Within ML-r2SCAN shifted to the HSE06 gap, Rb2PaNpN4 [P2/m, monoclinic] is found to have a threshold energy for direct absorption of 1 per micrometer of 2.39 eV. Within ML-r2SCAN shifted to the HSE06 gap, C7H5ClN4O [P21/c, monoclinic] is found to have a threshold energy for direct absorption of 1 per micrometer of 3.87 eV. Sr4GeS5 [I4] was studied in ML-r2SCAN+rVV10 shifted to the HSE06 gap, where its threshold energy for direct absorption of 1 per micrometer equals 3.47 eV. AgMgTeBr [P212121, orthorhombic] was studied in ML-r2SCAN+rVV10 shifted to the HSE06 gap, where its threshold energy for direct absorption of 1 per micrometer equals 2.81 eV.